Surrogate-model predictions for possibly hypothetical materials (not simulated directly).

CsZnB$_3$O$_6$ (P$\bar{1}$) | ML-r²SCAN | F$_{vib}$(200 K): 91.6 meV per atom
SrVInCo$_2$Sn$_5$ (P$\bar{3}$m1) | ML-r²SCAN | F$_{vib}$(200 K): -6.9 meV per atom
BaHf$_2$MnCrS$_5$ (Imma) | ML-r²SCAN | F$_{vib}$(200 K): 11.2 meV per atom
Cs$_2$MgZnF$_6$ (Cmm2) | ML-r²SCAN | F$_{vib}$(200 K): 20.2 meV per atom
MgSb2S4 (C2/m) | ML-r²SCAN+rVV10 | F$_{vib}$(200 K): 13.2 meV per atom
BiIn$_3$(BO$_3$)$_4$ (Pmn2$_1$) | ML-r²SCAN | F$_{vib}$(200 K): 85.3 meV per atom
Fe$_{10}$RhAu$_3$ (P6$_3$/mmc) | ML-r²SCAN | F$_{vib}$(200 K): 8.1 meV per atom
AgBiSe$_2$ (silver bismuth selenide) (R$\bar{3}$m) | ML-r²SCAN+rVV10 | F$_{vib}$(200 K): -27.3 meV per atom
Rb$_2$KGa$_3$F$_{12}$ (P2$_1$/m) | ML-r²SCAN | F$_{vib}$(200 K): 29.2 meV per atom
YZrSi (I4/mmm) | ML-r²SCAN | F$_{vib}$(200 K): 10.6 meV per atom
YAuRh (I4/mmm) | ML-r²SCAN | F$_{vib}$(200 K): -9.9 meV per atom
K$_2$AuH$_3$ (Im$\bar{3}$) | ML-r²SCAN | F$_{vib}$(200 K): 67.8 meV per atom
Er6SnGe (Cmce) | ML-r²SCAN | F$_{vib}$(200 K): -21.2 meV per atom
Ca2Y3O8 (P-1) | ML-r²SCAN+U | F$_{vib}$(200 K): 47.1 meV per atom
Bi$_2$O$_2$(WN$_2$) (P$\bar{3}$m1) | ML-r²SCAN | F$_{vib}$(200 K): 34.8 meV per atom
scheelite-type praseodymium arsenate | ML-r²SCAN | F$_{vib}$(200 K): 60.8 meV per atom